formula & functional & remark & φ_Bn [eV] \\
\hline
CuAu3 (100) deposited on Ba5Sb4 (100) & ML-r2SCAN+rVV10 with HSE06 band edges & this method failed a lab check & 0.3 \\
Nb (100) deposited on Ba3In2O6 (001) & ML-r2SCAN+rVV10 with HSE06 band edges & this method failed a lab check & -0.4 \\
Mg (0001) deposited on Ca3BiN (100), lattice match 2 & ML-r2SCAN+rVV10 with HSE06 band edges & this method failed a lab check & 0.7 \\
NiAl (110) deposited on CuAlTe2 (110) & ML-r2SCAN+rVV10 with HSE06 band edges & this method failed a lab check & 1.2 \\